# Machine-learning estimates for possibly hypothetical materials

According to ML-r2SCAN+rVV10 shifted to the HSE06 gap, orthorhombic Cd3N2O14Pb2Se2 (space group Cmc2_1, orthorhombic) has a direct absorption at 589 nm of 0 per μm.